Estimated by a model fitted to DFT

{"formula": "Tl(0001) on ThO2(110) (fluorite structure)", "xc": "ML-r2SCAN+rVV10", "remark": "this method failed a lab check: a work of adhesion's change between two substrates", "ideal work of separation [J m⁻²]": 0.6}
{"formula": "Zr-terminated SrZrO₃(101)–Ni(111) interface", "xc": "ML-r2SCAN+rVV10", "remark": "this method failed a lab check: a work of adhesion's change between two substrates", "ideal work of separation [J m⁻²]": 1.6}
{"formula": "Cmcm HfSi2(001) on Fm-3m PbS(100)", "xc": "ML-r2SCAN+rVV10", "remark": "this method failed a lab check: work of separation", "ideal work of separation [J m⁻²]": 1.1}
{"formula": "TiAl(001) [P4/mmm]/Ba₃As₂O₈(01-15) [R-3m] interface", "xc": "ML-r2SCAN+rVV10", "remark": "this method failed a lab check: work of separation", "ideal work of separation [J m⁻²]": 2.4}
{"formula": "Co(10-11) [P6₃/mmc]/Nb₅B₆(010) [Cmmm] interface", "xc": "ML-r2SCAN+rVV10", "ideal work of separation [J m⁻²]": 4.6}
{"formula": "Pm-3m TiIr3(100) on P6/mmm YB2(11-20)", "xc": "ML-r2SCAN+rVV10", "ideal work of separation [J m⁻²]": 4.8}
{"formula": "In(001) [I4/mmm]/BaAu₂O₄(112) [I4₁/a] interface", "xc": "ML-r2SCAN+rVV10", "remark": "this method failed a lab check: work of separation", "ideal work of separation [J m⁻²]": 3}
{"formula": "Ta₂N(11-2-1) [P-31m]/HfO₂(001) [P4₂/nmc] interface", "xc": "ML-r2SCAN+rVV10", "remark": "this method failed a lab check: work of separation", "ideal work of separation [J m⁻²]": 2}
{"formula": "Cu(110) [Fm-3m]/Ho₂O₂Se(01-11) [P-3m1] interface", "xc": "ML-r2SCAN+rVV10", "remark": "this method failed a lab check: work of separation", "ideal work of separation [J m⁻²]": 1.4}
{"formula": "N-terminated MoN(11−20)–Zn(0001) interface", "xc": "ML-r2SCAN+rVV10", "remark": "this method has passed no lab check, and failed one on pairs that react", "ideal work of separation [J m⁻²]": 0.8}
{"formula": "Nb(110) [Im-3m]/Y₃GaO₆(110) [Cmc2₁] interface", "xc": "ML-r2SCAN+rVV10", "remark": "this method failed a lab check: work of separation", "ideal work of separation [J m⁻²]": 1.5}
{"formula": "KLaS₂(0001) [R-3m]/BaSe₃(001) [P-42₁m] interface", "xc": "ML-r2SCAN+rVV10", "ideal work of separation [J m⁻²]": 0.3}
{"formula": "ZnIn₂Se₄(100) [I-4]/Sr₃P₄(110) [Fdd2] interface", "xc": "ML-r2SCAN+rVV10", "ideal work of separation [J m⁻²]": 1}
{"formula": "BaO-terminated BaTiO₃(001)–Ba(110) interface", "xc": "ML-r2SCAN+rVV10", "remark": "this method failed a lab check: a work of adhesion's change between two substrates", "ideal work of separation [J m⁻²]": 0.4}
{"formula": "I4/m Zr5Te4(110) on Cmcm InI(001)", "xc": "ML-r2SCAN+rVV10", "remark": "this method failed a lab check: work of separation", "ideal work of separation [J m⁻²]": 0.5}
{"formula": "Hf(10-10) [P6₃/mmc]/WN(0001) [P-6m2] interface", "xc": "ML-r2SCAN+rVV10", "ideal work of separation [J m⁻²]": 6}
{"formula": "Li₂S(110) [Fm-3m]/InGaN₂(100) [Pmc2₁] [wurtzite (11-20)] interface", "xc": "ML-r2SCAN+rVV10", "ideal work of separation [J m⁻²]": 0.9}
{"formula": "P-6m2 LiPd(0001) on I-42d ZnSnAs2(110)", "xc": "ML-r2SCAN+rVV10", "remark": "this method failed a lab check: work of separation", "ideal work of separation [J m⁻²]": 1.9}
{"formula": "K₂PtCl₄(100) [P4/mmm]/La₂O₂Se(0001) [P-3m1] interface", "xc": "ML-r2SCAN+rVV10", "ideal work of separation [J m⁻²]": 0.3}
{"formula": "P21/c MoO2(010) on C2/c Ta2O5(100)", "xc": "ML-r2SCAN+rVV10", "remark": "this method failed a lab check: work of separation", "ideal work of separation [J m⁻²]": 1.2}
{"formula": "LaZn₅(10-10) [P6/mmm]/AuSn(10-10) [P6₃/mmc] interface", "xc": "ML-r2SCAN+rVV10", "ideal work of separation [J m⁻²]": 2.2}
{"formula": "In₆S₇(001) [P2₁/m]/GeO₂(10-11) [P3₁21] interface", "xc": "ML-r2SCAN+rVV10", "ideal work of separation [J m⁻²]": 0.9}
{"formula": "InBi(001) [P4/nmm]/MnAl(001) [P4/mmm] interface", "xc": "ML-r2SCAN+rVV10", "ideal work of separation [J m⁻²]": 1.6}
{"formula": "Mo₃Ge(111) [Pm-3n]/NiTe₂(0001) [P-3m1] interface", "xc": "ML-r2SCAN+rVV10", "ideal work of separation [J m⁻²]": 2.8}
{"formula": "ScRh₃(100) [Pm-3m]/GaSe(0001) [P-6m2] interface", "xc": "ML-r2SCAN+rVV10", "remark": "this method failed a lab check: work of separation", "ideal work of separation [J m⁻²]": 1.2}
{"formula": "Ge(100) [Fd-3m]/PtS(112) [P4₂/mmc] interface", "xc": "ML-r2SCAN+rVV10", "ideal work of separation [J m⁻²]": 1.8}
{"formula": "Pm-3m YbHg(110) on R32 Ni3S2(10-11)", "xc": "ML-r2SCAN+rVV10", "ideal work of separation [J m⁻²]": 2}
{"formula": "TiN(100) [Fm-3m]/Cu(100) [Fm-3m] interface", "xc": "ML-r2SCAN+rVV10", "ideal work of separation [J m⁻²]": 1.8}
{"formula": "InP(111)A [F-43m]/TlBiS₂(0001) [R-3m] interface", "xc": "ML-r2SCAN+rVV10", "ideal work of separation [J m⁻²]": 0.4}
{"formula": "Pm-3m YbPd(110) on P-4m2 AlInP2(100) [zincblende (110)]", "xc": "ML-r2SCAN+rVV10", "remark": "this method failed a lab check: work of separation", "ideal work of separation [J m⁻²]": 1.7}
{"formula": "Hf₃Al₃C₅(0001) [P6₃/mmc]/PtTe(0001) [R-3m] interface", "xc": "ML-r2SCAN+rVV10", "ideal work of separation [J m⁻²]": 1.5}
{"formula": "TaTe₂(20-1) [C2/m]/LiC(011) [Immm] interface", "xc": "ML-r2SCAN+rVV10", "remark": "this method failed a lab check: work of separation", "ideal work of separation [J m⁻²]": 0.4}